ML estimates for known or invented materials (not simulated directly).

ML-DFT-r2SCAN predicts that YTmO₂Te (I4mm) has an average electron effective mass of 1.72 m_e.

ML-DFT-r2SCAN gives NbTbO₄ (P2/c) an average electron effective mass of 2.09 m_e.

ML-HSE06 with spin-orbit coupling where it matters, over all directions gives TiSnS3 (Pnma) (carriers: electrons) an average electron effective mass of 0.93 m_e.

ML-DFT-r2SCAN predicts that Mg₂AsS (Cmmm) has an average electron effective mass of 0.32 m_e.

ML-r²SCAN+rVV10 predicts that K3Ce2Al2GaBr18 (Pbcm) has an average electron effective mass of 48 m_e.

ML-DFT-r2SCAN gives CuZn₁₁Sc₃Y₃O₂₁ (Fmmm) an average electron effective mass of 3.8 m_e.

ML-r²SCAN+rVV10 gives ZnCd3As2Cl2 (I-42d) an average electron effective mass of 0.153 m_e.

ML-r²SCAN, without spin-orbit coupling, over all directions predicts that Sc₂Si₂O₇ (Fd3̄m) has an average electron effective mass of 3.7 m_e.

ML-DFT-r2SCAN predicts that Na2NiH6 (Fm-3m) has an average electron effective mass of 0.54 m_e.

ML-DFT-r2SCAN gives Pt₄HgCu₂ZnO₁₂ (Imma) an average electron effective mass of 2.17 m_e.

ML-DFT-r2SCAN gives Sm2Lu6Mn3N11 (P21) an average electron effective mass of 1.92 m_e.

ML-DFT-r2SCAN gives TmSbO4 (P21/c) an average electron effective mass of 0.44 m_e.